{"compound": "NiTePdSeF12", "space_group": "C2", "method": "ML-r²SCAN shifted to the HSE06 gap", "optical birefringence at 589 nm": 0.12}
{"compound": "TaHfYO₆", "space_group": "P1", "method": "ML-r²SCAN shifted to the HSE06 gap", "optical birefringence at 589 nm": 0.08}
{"compound": "ULaBa₂S₆", "space_group": "P2₁/c", "method": "ML-r²SCAN+rVV10 shifted to the HSE06 gap", "optical birefringence at 589 nm": 0.017}
{"compound": "O₈H₆Cd₂I₄N₄", "space_group": "P2₁/c", "method": "ML-r²SCAN+rVV10 shifted to the HSE06 gap", "optical birefringence at 589 nm": 0.3}